# Predictions of a model fitted to DFT for real and hypothetical materials

Calculations on hexagonal Pt-Zn-Sr compound Pt2ZnSr (space group P-6m2) with ML-r2SCAN yield a transverse sound speed of 1.90 km/s.
Calculations on orthorhombic Cu-Ni-Mg compound Cu2NiMg (space group Cmcm) with ML-r2SCAN yield a transverse sound speed of 2.63 km/s.
With ML-r²SCAN+rVV10, we obtain for tetragonal ordered Ba0.5Sr0.5PdBr5 (space group I4/mmm) a transverse sound speed of 1.48 km/s.
Calculations on tetragonal Mg-Pt-Sn compound MgPt6Sn (space group P4/mmm) with ML-r2SCAN yield a transverse sound speed of 2.12 km/s.
Calculations on trigonal magnesium gallium germanide (MgGa2Ge2) (space group P-3m1) with ML-r2SCAN yield a transverse sound speed of 1.80 km/s.
Calculations on C10H18S2O7Mg (space group P-1) with ML-r²SCAN+rVV10 yield a transverse sound speed of 2.25 km/s.
Calculations on monoclinic scandium telluride (Sc2Te3) (space group C2/m) with ML-r²SCAN+rVV10 yield a transverse sound speed of 2.35 km/s.
Calculations on AlFeBi2As2P2O16 (space group P-1) with ML-r²SCAN+U yield a transverse sound speed of 2.90 km/s.